Task: estimate the ML-hybrid DFT (HSE06) result for orthorhombic Ba2Zr3O8 (barium zirconium oxide) (space group Pmmn).
Answer: predicted least direct gap 5.3 eV

Q: What does ML-r²SCANh give for triclinic Nd17TmBi6O36 (neodymium thulium bismuth oxide) (space group P1) (remark: 4f moments left out)?
A: The net moment is 0.00 μB/atom.

Task: estimate the ML-DFT (r2SCAN) result for trigonal Y2La3S4 (yttrium lanthanum sulfide) (space group P-3m1).
Answer: Poisson ratio 0.28

Task: estimate the ML-r²SCAN+rVV10 result for Fe(110)/rutile-structured IrO2(100) (remark: this method failed a lab check).
Answer: contact angle 64 degrees

Task: estimate the ML-r²SCAN+rVV10 shifted to the HSE06 gap result for Rb2ZrCl6 (space group Fm-3m).
Answer: direct absorption at 589 nm 0 per μm

Q: What does ML-r²SCAN+rVV10 give for trigonal GaPO4(0001) on a tetragonal SrO2(001) substrate?
A: The interface dipole is 2.2 eV.

Task: estimate the ML-r²SCAN+U+rVV10 and HSE06 result for monoclinic Br12 Cs2 Mg1 Mn2 Tl4 (space group Cm).
Answer: reflectance below the gap 0.10

Task: estimate the ML-DFT (r2SCAN) result for rhombohedral BaLaO2 (barium lanthanum oxide) (space group R-3m).
Answer: states at Fermi level 0.32 per eV per atom

Q: What does ML-r²SCAN+U give for neutral V_O in orthorhombic iron dioxide (FeO2) (space group Pnma) (under oxygen-rich conditions)?
A: The change of net moment is 0.5 μB.

Q: What does ML-r²SCAN+rVV10 give for the (103) surface of tetragonal Ag2ZnBr4 (silver zinc bromide) (space group P-421m)?
A: The predicted gap at face is 2.1 eV.

Task: estimate the ML-r²SCAN and PBEsol+U result for tetragonal copper zinc silicon sulfide (Cu2ZnSiS4) (space group I-42m).
Answer: strongest infrared line 477 cm-1

Q: What does ML-DFT (r2SCAN) give for Ca2PtIn3 (space group P63/mmc)?
A: The highest plasma frequency is 4.0 eV.